These calculated values have been blurred a little, so none is exact

| Crystal | Symmetry | Case | Functional | Remark | Result |
|---|---|---|---|---|---|
| corundum (Al2O3) | - | pair made of a vacancy on the Al sublattice and F replacing O | approximate HSE | the host may rearrange around F_O–v_Al(+1) | (+/0) charge transition level below the CBM 7.45 eV |
| zinc-blende GaSb | F-43m | Be on Ga's site next to a vacancy of Ga | approximate HSE | Be_Ga–v_Ga(-1) may not be converged | (-/2-) charge transition level below the CBM 0.45 eV |
| diamond-cubic Ge | - | Ga-vacancy complex | approximate HSE | - | (2-/3-) charge transition level below the CBM 0.73 eV |
| ordered Hf0.5Zr0.5O2 | Pc, monoclinic | pair made of Sr replacing Hf and N replacing O, alloy in an ordered configuration | approximate HSE | the host may rearrange around N_O–Sr_Hf(+3) | (3+/2+) charge transition level below the CBM 4.65 eV |
| diamond cubic Si | Fd-3m, cubic | pair made of an interstitial vanadium atom and an Au substitutional | approximate HSE | - | (0/-) charge transition level below the CBM 0.06 eV |
| monoclinic ZrO2 | P21/c | C on O's site next to Ge on Zr's site | approximate HSE | - | (4+/2+) charge transition level below the CBM 2.99 eV |
| monoclinic HfO2 | P21/c | Ti on Hf's site next to interstitial N | approximate HSE | Ti_Hf–N_i(-3) can rearrange into a lower defect; a lower state of Ti_Hf–N_i(-4) may be missing; Ti_Hf–N_i can rearrange into a lower defect | (3-/4-) charge transition level below the CBM 1.32 eV |
| 2H-WSe2 | P63/mmc | O on Se's site next to P on Se's site | approximate HSE | at or just beyond a band edge in HSE06 | (+/0) charge transition level below the CBM 1.69 eV |